Estimated by a model fitted to DFT

Within ML-estimated HSE06, Be on In's site next to Ta on In's site in zinc-blende InP (F-43m) is found to have a binding energy (positive if they attract) (Fermi level at the valence band's top) of 0.54 eV.
A nearest-neighbor pair of a K_i interstitial and a Fe interstitial in β-Si3N4 was studied in ML-estimated HSE06 (remark: shallow levels aren't counted), where its transition level above valence band (+2/+1) equals 2.32 eV.
Hf on the O sublattice next to Zr occupying one Hf site in monoclinic HfO2 was studied in ML-estimated HSE06 (remark: shallow levels aren't counted), where its -1/-2 ionization level above the VBM equals 5.16 eV.
The Mg_Si-V_Si complex in α-quartz SiO2 was studied in ML-predicted HSE06, where its complex binding energy, Mg_Si(-2) + v_Si(0) → Mg_Si–v_Si(-2) equals 2.12 eV.
Within ML-HSE06, Hf substituting for Ga and Mn at an interstitial site side by side in wurtzite GaN (remark: shallow levels aren't counted) is found to have a +3/+2 level, VBM-referenced of 1.03 eV.
Within ML-predicted r2SCAN, substitutional Re on the Nb sublattice diffusing with a Nb vacancy in Nb (bcc) is found to have a migration barrier of 1.73 eV.
F at a site normally held by O next to Ag substituting for In in bixbyite In2O3 was studied in ML-estimated HSE06 (remark: shallow levels aren't counted), where its ε(+2/+1) referenced to the valence band edge equals 0.09 eV.
Within estimated HSE06, one Pt atom in place of a host Si atom paired with one F atom in an interstitial position at nearest-neighbour distance in 4H-SiC is found to have a E_B (neutral) of 2.02 eV.